Formula  Space group  Case  Theory  Ionization potential [eV]
CeYPaO6  Imm2  (100) surface, from the bulk band edges  ML-DFT-r2SCAN  6.14
(013) RbPb2F5 surface  Immm  from the bulk band edges  ML-DFT-HSE06  6.91
(001) Y2CoCrO6 surface  P2_1/c  from the bulk band edges  ML-r2SCAN+U  4.32
(110) Ca3In2P4 surface  Pnnm  from the bulk band edges  ML-r2SCAN+rVV10  3.93
(001) NaYMgZnF8 surface  I422  from the bulk band edges  ML-DFT-HSE06  9.50
(110) Co3(ScO3)2 surface  Pnnm  from the bulk band edges  ML-r2SCAN+U  5.17
(0001) Al3O3N surface  R-3m  from the bulk band edges  ML-r2SCAN+rVV10  6.66
(111) CaIn2O4 surface  Fd-3m  from the bulk band edges  ML-DFT-r2SCAN  4.04